# Output of a DFT surrogate for possibly hypothetical materials (not simulated directly)

## In2 N5 P1 Zn2 (I-4, #82)
ML-DD-r2SCANH with spin-orbit coupling results
estimated band gap: 2.29 eV

## potassium gadolinium nitride (K<sub>6</sub>GdN<sub>3</sub>) (R-3m, #166)
ML-DFT-HSE06 results
estimated band gap: 0.79 eV

## C10H16N10OS2 (P-1)
ML-DFT-HSE06 results
estimated band gap: 3.88 eV

## Au2 P10 Sb4 Th3 (P2<sub>1</sub>/m, #11)
ML-DFT-HSE06 results
estimated band gap: 0.20 eV

## nickel palladium oxide (Ni<sub>2</sub>Pd<sub>3</sub>O<sub>8</sub>) (C2/m, #12)
ML-DD-r2SCANH with spin-orbit coupling results
estimated band gap: 2.15 eV

## Ca3 Ge4 Se9 Sn1 Te4 (P-4m2, #115)
ML-DFT-HSE06 results
estimated band gap: 1.09 eV

## potassium nickel oxide (K<sub>2</sub>NiO<sub>2</sub>) (I4/mmm, #139)
ML-DFT-HSE06 results
estimated band gap: 4.15 eV

## Er2ZnS4 (Fd-3m)
ML-DFT-HSE06 results
remark: 4f levels left out
estimated band gap: 1.58 eV

## Ca1 Cu1 Pd2 Sn1 Y6 (R-3m, #166)
ML-DFT-HSE06 results
estimated band gap: 0.00 eV

## erbium tantalum selenide (ErTa<sub>3</sub>Se<sub>6</sub>) (P6<sub>3</sub>22, #182)
ML-DFT-HSE06 results
remark: 4f levels left out
estimated band gap: 0.84 eV

## lutetium zirconium oxide (Lu<sub>4</sub>Zr<sub>3</sub>O<sub>12</sub>) (P1, #1)
ML-DFT-HSE06 results
estimated band gap: 5.93 eV

## Ba1 C2 Ni1 O6 (R3m, #160)
ML-DFT-HSE06 results
estimated band gap: 5.15 eV

## zinc manganese platinum oxide (ZnMnPtO<sub>4</sub>) (Imma, #74)
ML-DFT-HSE06 results
estimated band gap: 1.38 eV

## Ni2PdF8 (C2/m)
ML-DFT-HSE06 results
estimated band gap: 3.17 eV

## strontium lead iron oxide (SrPb<sub>14</sub>FeO<sub>16</sub>) (Pmmm, #47)
ML-DFT-HSE06 results
estimated band gap: 1.32 eV

## As2 B1 Ga1 (I-42d, #122)
ML-DD-r2SCANH with spin-orbit coupling results
estimated band gap: 1.54 eV

## MgAl4P4S (P3m1)
ML-DFT-HSE06 results
estimated band gap: 2.60 eV

## lithium cerium bismuth selenide (Li<sub>4</sub>CeBiSe<sub>5</sub>) (P-6m2, #187)
an ML model of an optimally tuned hybrid with spin-orbit coupling results
estimated band gap: 1.89 eV

## magnesium nickel oxide (Mg<sub>15</sub>NiO<sub>16</sub>) (P4/mmm, #123)
ML-DFT-HSE06 results
estimated band gap: 5.41 eV

## H14 N2 O4 S1 Si18 (P-1, #2)
ML-DFT-HSE06 results
estimated band gap: 2.73 eV

## sodium cerium sulfide (NaCe<sub>5</sub>S<sub>8</sub>) (I-4, #82)
ML-DFT-HSE06 results
estimated band gap: 2.59 eV

## MgMn4S5 (R-3m)
ML-DFT-HSE06 results
estimated band gap: 2.79 eV

## As2 Ba3 O14 Se3 (P1, #1)
ML-DFT-HSE06 results
estimated band gap: 5.17 eV

## B15 Ca1 Cu16 S33 Tl1 (R32, #155)
ML-HSEsol results
estimated band gap: 2.02 eV

## C3 La2 N6 (R-3c, #167)
ML-DFT-HSE06 results
estimated band gap: 5.04 eV

## I2 O4 Sr3 (R-3m, #166)
ML-DFT-HSE06 results
estimated band gap: 3.04 eV

## zirconium palladium germanide (ZrPdGe) (Imm2, #44)
ML-DFT-HSE06 results
estimated band gap: 0.00 eV

## Co1 O8 Rb1 S2 (C2/m, #12)
ML-DFT-HSE06 results
estimated band gap: 2.35 eV

## Br7 I7 Mn4 Rb6 (I4/mmm, #139)
ML-DFT-HSE06 results
estimated band gap: 4.06 eV

## BaAu2SnS4 (I222)
ML-DFT-HSE06 results
estimated band gap: 1.70 eV

## Ra4SrHf5O15 (R-3m)
ML-DFT-HSE06 results
estimated band gap: 5.28 eV

## Al3 Au2 Cu4 Ga3 O12 (C2/m, #12)
ML-DFT-HSE06 results
estimated band gap: 2.28 eV